tetragonal ZrAuGe₂ (space group P4/nmm, tetragonal), single Zr ↔ Au site swap, charge: 0 by ML-DFT (r2SCAN) => energy to exchange two nearby atoms 2.09 eV
orthorhombic Cu₃Sc (space group Cmcm, orthorhombic), single Cu ↔ Sc site swap, charge: 0 by ML-DFT (r2SCAN) => energy to exchange two nearby atoms 1.64 eV
orthorhombic Li₁₇MnN₆ (space group Pmmm, orthorhombic), single Mn ↔ Li site swap, charge: 0 by ML-DFT (r2SCAN) => energy to exchange two nearby atoms 0.63 eV
monoclinic BaCuTeF (space group P2₁/m, monoclinic), single Te ↔ Cu site swap, charge: 0 by ML-r²SCAN+rVV10 => energy to exchange two nearby atoms 4.40 eV
tetragonal CaCdSi₂P₄ (space group I-42d, tetragonal), single Si ↔ P site swap, charge: 0 by ML-r²SCAN+rVV10 => energy to exchange two nearby atoms 1.86 eV
spinel magnesium orthogermanate, single Ge ↔ Mg site swap, charge: 0 by ML-DFT (r2SCAN) => energy to exchange two nearby atoms 2.36 eV
tetragonal HfTi₂Nb₂Cu₃SN₅ (space group P-4m2, tetragonal), single S ↔ Nb site swap, charge: 0 by ML-DFT (r2SCAN) => energy to exchange two nearby atoms 4.90 eV
rhombohedral VCrGe₂Mo₂O₁₂ (space group R3, rhombohedral), single Ge ↔ Mo site swap, charge: 0 by ML-DFT (r2SCAN) => energy to exchange two nearby atoms 0.51 eV